Surrogate-model predictions

{"formula": "Ti₃B₄(001) with a RuAl(110) overlayer", "xc": "ML-r²SCAN+rVV10", "work of separation [J/m²]": 4.1}
{"formula": "WC(101̄0) with a HfN(100) overlayer", "xc": "ML-r²SCAN+rVV10", "work of separation [J/m²]": 3.55}
{"formula": "t-HfO₂(101) with a Tm(101̄1) overlayer", "xc": "ML-r²SCAN+rVV10", "remark": "this method failed a lab check: work of separation", "work of separation [J/m²]": 2.43}
{"formula": "rhombohedral Ga₂O₃(0001) with a LiZn(111) overlayer", "xc": "ML-r²SCAN+rVV10", "remark": "this method failed a lab check: work of separation", "work of separation [J/m²]": 2.11}